Calculated results with some random noise added

[approximate HSE06] wurtzite GaN, Al substituting for Ga directly beside the H_i defect: energy released by the reaction Al_Ga(0) + H_i(-1) → Al_Ga–H_i(-1) = 0.26 eV
[approximate HSE06] monoclinic HfO2, vacancy on the O sublattice directly beside a single Si atom replacing Hf: binding energy (positive if they attract) (Si_Hf(0) + v_O(0) → Si_Hf–v_O(0)) = 0.73 eV
[approximate HSE06] wurtzite AlN [P63mc], nearest-neighbor pair of Li replacing an Al atom and Be at an Al site: stabilization energy of the pair in Be_Al(-1) + Li_Al(-2) → Be_Al–Li_Al(-3) = -0.79 eV
[approximate HSE06] hexagonal La2O3 [P-3m1], O interstitial and substitutional Si on the La site side by side: +2/+1 thermodynamic level (from VBM) = 1.42 eV
[approximate HSE06] bixbyite Sc2O3, Mg_Sc-V_Sc pair (remark: Mg_Sc–v_Sc(+2) can rearrange into a lower defect; the host may rearrange around Mg_Sc–v_Sc(+2); the host may rearrange around v_Sc(+2); a lower state of v_Sc(+2) may be missing): pair binding energy (Mg_Sc(0) + v_Sc(+2) → Mg_Sc–v_Sc(+2)) = 0.3 eV
[approximate r2SCAN] SiO2 [P3221], interstitial Ag atom with charge 0, α-quartz, unpaired electrons: 1 (remark: The lowest form's or the saddle's largest moves, in the smaller cell and then in HSE06, add up to over 0.8 Å, so HSE06's value is less sure): diffusion barrier (along [0 0 1]) = 0.41 eV
[approximate HSE06] 4H-SiC, single O atom replacing C and one Sc atom in place of a host Si atom side by side: pair binding energy at total charge 0 = 2.07 eV